Output of a DFT surrogate for real and hypothetical materials

compound	space group	method	remark	predicted E_g (direct) [eV]
LaBi2SbO6	R3m	ML-r2SCAN	-	2.62
francium magnesium fluoride Fr₂MgF₄	I4/mmm	ML-r2SCAN	-	6.59
zinc scandium oxide ZnSc₂O₄	Fd-3m	ML-GW (G₀W₀@r²SCAN)	-	5.50
rubidium gallium cadmium arsenide RbGaCdAs₂	R3m	ML-HSE06	-	0.37
Cl1 F1 N2 Os1 Ru1	P4bm	ML-r2SCAN	-	0.60
lithium silver tin chloride LiAgSn₂Cl₆	R3	ML-r²SCAN+rVV10	-	3.71
Na1 O7 Sb2 Sm1	P2₁/c	ML-r2SCAN	4f levels left out	2.98
Ag1 Cs1 Eu3 H12 Rh2	P-3m1	ML-PBEsol	-	0.15
O4 Sb1 Sr1	Imma	ML-r²SCAN+U	-	1.65
CsSb(ZrO3)2	C2/c	ML-r²SCAN+U	-	3.92
B1 F2 H1	P2₁2₁2₁	ML-HSE06	-	9.21
Y(BH4)4	Cmcm	ML-r²SCAN+rVV10	-	3.95
Cu2 F1 Fe1 O2	C2/m	ML-r2SCAN	-	0.68
C₈H₈Y₂O₄S₂	P-1	ML-r²SCAN+rVV10	-	3.13
FrScS2	Pbca	ML-r2SCAN	-	2.75
KHfH2Cl8	P-1	ML-HSE06	-	4.32
Fr4K4VCo3Se12	C2/m	ML-r²SCAN+rVV10	-	0.57
Na2SnW2O7	C2/c	ML-HSE06	-	2.02
cesium vanadium telluride CsV₃Te₈	Fdd2	ML-r2SCAN	-	0.34
Br2 Cd1 Hg2 Sb2 Sr1	R-3m	ML-HSE06	-	0.96
Al1 Nb1 O15 Sn3 Sr5	P-1	ML-HSE06	-	4.76
Ba2 F18 Nb3 O3 P1	R32	ML-HSE06	-	6.09
Cs3Sc2CeSe6	C2/m	ML-r²SCAN+rVV10	-	0.67
Bi6 Ge1 Te10	R-3m	ML-r²SCAN+rVV10	-	0.71
magnesium zinc sulfide MgZn₂S₃	Imm2	ML-r2SCAN	-	3.10
zinc nickel ruthenium oxide ZnNiRuO₄	Imma	ML-r²SCAN+U	-	0.46
O4 Sb1 Y1	Pnc2	ML-HSE06	-	4.21
B2 Cd1 Hf1 O6	R-3	ML-HSE06	-	6.16
BiWS4F	C2/m	ML-HSE06	-	2.10
At1 Mn1 O2 Sr1	Cmcm	ML-HSE06	-	3.15
thallium sodium mercury fluoride TlNaHgF₆	P1	ML-r2SCAN	-	2.12
thorium tin oxide Th₃SnO₈	P2	ML-HSE06	-	5.12